ML estimates for real and hypothetical materials

Zr₃Al₃Tc₃C₂N₆ (P-6m2) by ML-r2SCAN -> estimated band gap Eg 0.00 eV